Q: What does ML-DFT-r2SCAN give for cubic ordered ScSe₀.₇₅Te₀.₂₅ (Pm3̄m)?
A: The bulk modulus is 83 GPa.

Q: What does ML-DFT-r2SCAN give for diamond(110) contacted by GdSi?
A: The interfacial energy is 3.79 J m⁻².

Q: What does ML-r2SCAN+rVV10 give for the Ag(110) [Fm3̄m]/TbZn(111) [Pm3̄m] interface (remark: this method failed a lab check)?
A: The W_sep is 2.60 J m⁻².

Task: estimate the ML-DFT-r2SCAN result for monoclinic ScSbO₄ (P2₁/c).
Answer: ε∞ 4.19

Task: estimate the ML-DFT-r2SCAN result for triclinic Ca₂ZnO₂Cl₂ (P1).
Answer: predicted E_gap 4.15 eV

Task: estimate the ML-DFT-r2SCAN result for amorphous Co55Si28Nb17 (remark: a learned potential made the glass).
Answer: gravimetric density 7.70 g/cm3

Q: What does ML-DFT-r2SCAN give for tetragonal La₁₀Co₅Ni₃Rh₂Au₂ (I4/mcm)?
A: The shear modulus is 18.8 GPa.

Q: What does ML-r2SCAN+rVV10 with HSE06 band edges give for Tl(0001)/monolayer MoTe₂ (remark: this method failed a lab check)?
A: The n-SBH is 0.35 eV.

Task: estimate the ML-RPBE result for the cubic Ir₃AuGa₄ (1 1 0) surface (Im3̄m).
Answer: Ead of H using RPBE -0.18 eV

Q: What does ML-r2SCAN+rVV10 give for the Nb₃B₄(001) [Immm]/PtAs₂(110) [Pa3̄] interface (remark: this method failed a lab check)?
A: The W_sep is 3.39 J m⁻².

Q: What does ML-r2SCAN+rVV10 give for amorphous tin silicon gallium oxide (Sn₀.₅₈Si₀.₃₅Ga₀.₀₇O₁.₉₆₅) (remark: a learned potential made the glass)?
A: The gravimetric density is 4.86 g/cm3.

Task: estimate the ML-r2SCAN+rVV10 result for amorphous tin aluminum oxide (Sn₀.₆₆Al₀.₃₄O₁.₈₃) (remark: a learned potential made the glass).
Answer: Young's modulus 144 GPa